FrKNaLiS2 [Ibam] | ML-r2SCAN+rVV10 | modulus of elasticity in shear 14.1 GPa
monoclinic Mn5Si (manganese silicide) [C2/m, No. 12] | ML-DFT-PBEsol | modulus of elasticity in shear 124 GPa
BaAlBO4 [Cc] | ML-DFT (r2SCAN) | modulus of elasticity in shear 47.7 GPa
Y2InSe [P63/mmc] | ML-r2SCAN+rVV10 | modulus of elasticity in shear 35.5 GPa